These notes report only estimates from a machine-learned model of what the named methods would give, not calculations or measurements. Some random noise has been added.

Property: separation energy per unit area (after relaxation, impurity kept on the side that minimizes the energy); system: Nb(110) in contact with Si-ended X1 oxyorthosilicate-type La2SiO5(010) across an interface containing 8.1 F atoms per square nanometre (remark: this method failed a lab check: a work of adhesion's change between two substrates); ML-r2SCAN+rVV10 value: 1.4 J/m².
The work of adhesion (energy per area to part the interface into relaxed surfaces, leaving the impurity where the energy is lower) for Pb(001) deposited over N at a dose of 1.2e15 cm^-2 on WO2(111) (tugarinovite structure) (remark: this method has passed no lab check, and failed one on pairs that react), according to ML-r2SCAN+rVV10, is about 0.7 J/m².
The ML-r2SCAN+rVV10 result for the relaxed separation work of an interface holding 0.56 ML of Mn between Ag(111) and rutile-type TiO2(110) (remark: this method failed a lab check: a work of adhesion's change between two substrates) is 1.5 J/m².
Note that the ML-r2SCAN work of separation for LaAlO3(10-10) (rhombohedral perovskite structure) covered first with 0.75 ML of Cl and then with NiAl(110) (remark: not checked against measurements) is about 0.0 J/m².
Note on Cu(111) on B-ended rhenium diboride-type ReB2(0001) with 0.56 ML of O between them (remark: not checked against measurements): work of adhesion (energy per area to part the interface into relaxed surfaces, leaving the impurity where the energy is lower) with ML-r2SCAN is 0.4 J/m².
With the ML-r2SCAN+rVV10 functional, the work of separation for the Cu(111)/C40-type TaSi2(0001) junction incorporating an amount of C equivalent to 0.85 ML (remark: this method has passed no lab check, and failed one on pairs that react) works out to about 2.7 J/m2.
For the interfacial work of separation (both surfaces relaxed, impurity retained by the one that binds it more strongly) of W(110) in contact with Co-ended CoSi(111) (FeSi structure) across an interface containing 3.0 Cl atoms per square nanometre (remark: not checked against measurements), ML-r2SCAN yields about 1.4 J/m2.
Modelling the Ti(0001)/WC-ended W2C(110) (ζ-Fe2N structure) interface after the addition of 8.8 Al atoms per square nanometre (remark: not checked against measurements) with ML-r2SCAN, one finds that the work of separation after relaxation is about 4.17 J/m².
ML-r2SCAN+rVV10 predicts the relaxed separation energy per unit area for the Tl(0001)-on-ruthenium diboride-type OsB2(110) interface carrying S at an areal density of 12.7 nm^-2 (remark: this method has passed no lab check, and failed one on pairs that react) to be 1.07 J/m2.
With exchange and correlation described by ML-r2SCAN+rVV10, the work of separation (relaxed, with the impurity staying on whichever surface gives the lower energy) for the Ag(111)-on-baddeleyite-type ZrO2(111) interface carrying 8.1e14 N atoms per square centimetre (remark: this method failed a lab check: a work of adhesion's change between two substrates) is 0.5 J/m2.
